Estimates for ideal, clean interfaces

holmium monotelluride (100) (Fm3̄m)/strontium zirconate (100) (Pm3̄m) / ML-estimated r2SCAN+rVV10 (remark: this method failed a lab check: work of separation) / work of separation 1.36 J m⁻²
Ti₅Al₂C₃ (0001) (R3̄m)/Zr₃O (112̄3) (R3̄c) / ML-estimated r2SCAN+rVV10 / work of separation 3.45 J m⁻²
P-3m1 CaI2(0001) on Pbcn AlTaO4(001) / ML-estimated r2SCAN+rVV10 / work of separation 0.24 J m⁻²
molybdenum disilicide (110) (I4/mmm)/niobium (110) (Im3̄m) / ML-estimated r2SCAN+rVV10 / work of separation 4.69 J m⁻²